Machine-learning estimates, not calculations

Calculations on Ni3B(010)/Ni3Si(111) with ML-predicted r2SCAN+rVV10 yield a work of separation of 4.9 J/m^2. Calculations on YPo(100)/Mg2NF(001) with ML-predicted r2SCAN+rVV10 (remark: this method failed a lab check: work of separation) yield a work of separation of 0.7 J/m^2. Calculations on β-Co(100)/Ti2O(01-11) with ML-predicted r2SCAN+rVV10 yield a work of separation of 4.1 J/m^2. With ML-predicted r2SCAN+rVV10, we obtain for Ni3Se2(01-12)/CaHI(001) (remark: this method failed a lab check: work of separation) a work of separation of 0.2 J/m^2. Calculations on SrTl(110)/CuAu(110) with ML-predicted r2SCAN+rVV10 yield a work of separation of 2.1 J/m^2. Calculations on CaHCl(001)/orthorhombic CaSnO3(100) with ML-predicted r2SCAN+rVV10 yield a work of separation of 0.4 J/m^2. Calculations on Ir(111)/Co2MnSi(211) with ML-predicted r2SCAN+rVV10 yield a work of separation of 4.9 J/m^2. Calculations on ZrTe2(0001)/ThSiO4(110) with ML-predicted r2SCAN+rVV10 (remark: this method failed a lab check: work of separation) yield a work of separation of 0.3 J/m^2. With ML-predicted r2SCAN+rVV10, we obtain for K(110) on a Ti-terminated orthorhombic perovskite-type CaTiO3(010) substrate (remark: this method failed a lab check: a work of adhesion's change between two substrates) a work of separation of 1 J/m^2. With ML-predicted r2SCAN+rVV10, we obtain for Pm-3m NbIr3(100) on Fm-3m YB12(111) a work of separation of 5.9 J/m^2. Calculations on PtGe2(110)/CaMg2Bi2(0001) with ML-predicted r2SCAN+rVV10 (remark: this method failed a lab check: work of separation) yield a work of separation of 1 J/m^2. Calculations on Ca2Al2O5(010)/AlN(11-20) with ML-predicted r2SCAN+rVV10 yield a work of separation of 2.6 J/m^2.